Estimates, from a fitted model

Columns: ML-estimated highest Γ-point phonon frequency [cm⁻¹]; ML-estimated enthalpy of formation from the elements [eV/atom]
PtTe2Cl: 223 -0.42
La2Li0.72Cu0.28O4: 663 -3.20
HgZn6Tl3Sb3O19: 702 -1.45
AlHoS3: 447 -1.84
Ta6AgCl13: 408 -1.30
PtC2N2: 2688 0.29
V2K3I9: 241 -1.09
ZnGa2Se3O: 523 -1.06
Zn2FeSbO6: 716 -1.72
AgBeAs: 423 -0.10
CaBaGe: 187 -0.65
Li2Si3P3: 539 -0.47
Cu4KB3O9: 1315 -1.75
Bi3Tl2Se3I5: 163 -0.43
FeZnF4: 533 -2.55
Ti3MnC2: 655 -0.73